Estimated by a model fitted to DFT

ML-predicted r²SCAN+rVV10 predicts that a film of P6322 Ni3N(0001) on P6/mmm NbAu2(10-10) has an interfacial work of separation of 4.83 J/m².

ML-predicted r²SCAN+rVV10 gives a film of P6/mmm YSi2(11-20) on P63/mmc Pt2Si3(0001) an interfacial work of separation of 2.51 J/m².